# Properties predicted by machine learning for materials that may not exist (not first-principles results)

We ran ML-r²SCAN on ZnAsN (space group Cm) and found that its ωp is 3.08 eV.
We ran ML-r²SCAN+rVV10 with HSE06 band edges on a film of C49 ZrSi₂(010) on cubic CsAu(110) (remark: this method failed a lab check) and found that its n-type Schottky barrier height is -0.02 eV.